Estimated by a model fitted to DFT

Task: estimate the ML-predicted DFT-HSE06 result for the O–B complex (O_i–B_Ga) in beta-Ga2O3 (remark: shallow levels aren't counted).
Answer: (0/2−) CTL above the VBM 3.37 eV

Q: What does ML-estimated DFT-HSE06 give for the N–C complex (N_O–C_O) in zircon (ZrSiO4) (remark: shallow levels aren't counted)?
A: The (−/3−) CTL above the VBM is 4.41 eV.

Q: What does ML-estimated DFT-HSE06 give for the vacancy–C complex (V_Si–C_O) in low quartz (SiO2) (remark: shallow levels aren't counted)?
A: The (2−/3−) CTL above the VBM is 6.82 eV.

Q: What does ML-DFT-HSE06 give for the Ba–As complex (Ba_Hf–As_Hf) in monoclinic HfO2 (remark: shallow levels aren't counted)?
A: The (−/3−) CTL above the VBM is 3.81 eV.

Task: estimate the ML-predicted DFT-HSE06 result for Sb on C's site next to a vacancy of Si in 4H-SiC (P63mc) (remark: shallow levels aren't counted).
Answer: (2+/+) CTL above the VBM 0.42 eV

Task: estimate the ML-predicted DFT-HSE06 result for the Na–O complex (Na_i–O_N) in c-BN (remark: shallow levels aren't counted).
Answer: (+/0) CTL above the VBM 3.84 eV

Task: estimate the ML-DFT-HSE06 result for the K–Nb complex (K_i–Nb_Al) in α-Al2O3 (R-3c) (remark: shallow levels aren't counted).
Answer: (2+/+) CTL above the VBM 4.49 eV

Task: estimate the estimated DFT-HSE06 result for La on Si's site next to S on N's site in β-Si3N4 (P63/m) (remark: shallow levels aren't counted).
Answer: (0/2−) CTL above the VBM 5 eV

Q: What does surrogate DFT-HSE06 give for the F–Al complex (F_i–Al_C) in diamond (C) (remark: shallow levels aren't counted)?
A: The (−/2−) CTL above the VBM is 3.2 eV.

Task: estimate the ML-predicted DFT-HSE06 result for the Mn–As complex (Mn_Zr–As_O) in ordered Hf0.5Zr0.5O2 (Pc) (ordered arrangement of the alloy atoms) (remark: shallow levels aren't counted).
Answer: (+/0) CTL above the VBM 2.59 eV

Q: What does surrogate DFT-HSE06 give for the Mg–Cl complex (Mg_Mo–Cl_S) in molybdenite (MoS2) (P63/mmc) (remark: shallow levels aren't counted)?
A: The (2−/3−) CTL above the VBM is 1.43 eV.

Task: estimate the ML-predicted DFT-HSE06 result for the O–Br complex (O_i–Br_O) in c-In2O3 (remark: shallow levels aren't counted).
Answer: (4+/3+) CTL above the VBM 0.21 eV